Estimates for ideal, clean interfaces

| Compound | Theory | Remark | Work of separation [J/m²] |
|---|---|---|---|
| Ni(100) [Fm-3m] deposited on LuPO4(110) [I4_1/amd] | ML-r²SCAN+rVV10 | this method failed a lab check: work of separation | 1.04 |
| Ni3C(01-12) [R-3c] deposited on TeO3(10-11) [R-3c] | ML-r²SCAN+rVV10 | this method failed a lab check: work of separation | 3.78 |
| Cu2GeTe3(101) [Imm2] deposited on IrSi(010) [Pnma] | ML-r²SCAN+rVV10 | - | 1.82 |
| ZrSi(001) [Cmcm] deposited on ScPdSb(110) [F-43m] | ML-r²SCAN+rVV10 | this method failed a lab check: work of separation | 2.04 |
| FeNi3(111) [Pm-3m] deposited on HfSi2(010) [Cmcm] | ML-r²SCAN+rVV10 | - | 4.73 |
| PtIn2(111) [Fm-3m] deposited on Co2FeAl(111) [Fm-3m] | ML-r²SCAN+rVV10 | - | 2.56 |
| Im-3m Li(100) on I4/mmm ZrAl3(001) | ML-r²SCAN+rVV10 | - | 1.97 |
| Pm-3m Ti3InN(100) on Pm-3m YB6(111) | ML-r²SCAN+rVV10 | - | 2.63 |
| Re(0001)/YAlO3(001) interface | ML-r²SCAN+rVV10 | this method failed a lab check: a work of adhesion's change between two substrates | 1.74 |
| MoC(10-10) [P-6m2] deposited on LaCuO2(01-12) [R-3m] | ML-r²SCAN+rVV10 | this method failed a lab check: work of separation | 1.35 |
| RbTmS2(0001) [R-3m] deposited on InSe(0001) [P6_3/mmc] | ML-r²SCAN+rVV10 | - | 0.26 |
| Ti5Si3(0001) [P6_3/mcm] deposited on YRh2(100) [Fd-3m] | ML-r²SCAN+rVV10 | - | 4.4 |
| P63/mcm Ti5Si3(10-10) on Fm-3m Ag(111) | ML-r²SCAN+rVV10 | - | 2.77 |
| Ta3AlC2(0001) [P6_3/mmc] deposited on CuInS2(101) [I-42d] | ML-r²SCAN+rVV10 | this method failed a lab check: work of separation | 2.72 |
| CuAl2(110) [I4/mcm] deposited on Li(111) [Im-3m] | ML-r²SCAN+rVV10 | - | 1.99 |
| GaSe(0001) [P6_3/mmc] deposited on Si3N4(0001) [P6_3/m] | ML-r²SCAN+rVV10 | - | 0.45 |
| GaAs(110) [F-43m] deposited on VFeSb(110) [F-43m] | ML-r²SCAN+rVV10 | - | 2.49 |
| LaNi2(111) [Fd-3m] deposited on TaNi2(112) [I4/mmm] | ML-r²SCAN+rVV10 | - | 3.44 |
| Nb2C(100) [Pnma] deposited on Pt2B(0001) [P6_3/mmc] | ML-r²SCAN+rVV10 | - | 3.84 |
| TiTe2(0001) [P-3m1] deposited on LaPd3(110) [Pm-3m] | ML-r²SCAN+rVV10 | - | 1.48 |
| LaPd3(100) [Pm-3m] deposited on Ag(111) [Fm-3m] | ML-r²SCAN+rVV10 | - | 2.54 |
| Pb2ZrTiO6(110) [I4mm] [perovskite (100)] deposited on C(100) [Fd-3m] | ML-r²SCAN+rVV10 | - | 2.4 |
| P4/mbm Mo3B2(110) on P-3m1 CaCd2Sb2(01-11) | ML-r²SCAN+rVV10 | this method failed a lab check: work of separation | 2.46 |
| P-1 HfZrO4(110) [baddeleyite (110)] on I41/amd TaBO4(110) | ML-r²SCAN+rVV10 | - | 1.35 |
| F-43m BeSe(110) on P4/nmm AcOBr(001) | ML-r²SCAN+rVV10 | - | 0.18 |
| Ta6S(10-1) [C2/c] deposited on RuO2(100) [P4_2/mnm] | ML-r²SCAN+rVV10 | - | 4.91 |
| NbB(001) [Cmcm] deposited on Nb3B4(101) [Immm] | ML-r²SCAN+rVV10 | - | 4.51 |
| TiW(111) [Fd-3m] [bcc (111)] deposited on Sc2C(0001) [P-3m1] | ML-r²SCAN+rVV10 | - | 3.03 |
| Ni3Sn4(20-1) [C2/m] deposited on Fe3Al2Si4(001) [Cmcm] | ML-r²SCAN+rVV10 | - | 2.79 |
| AlN(0001)A [P6_3mc] deposited on B6P(0001) [R-3m] | ML-r²SCAN+rVV10 | - | 5.23 |
| Cd2GeAs4(001) [Pnma] deposited on SiO2(110) [I-42d] | ML-r²SCAN+rVV10 | - | 1.03 |
| Pnma NiGe(001) on Pm-3m NiAl(110) | ML-r²SCAN+rVV10 | - | 2.44 |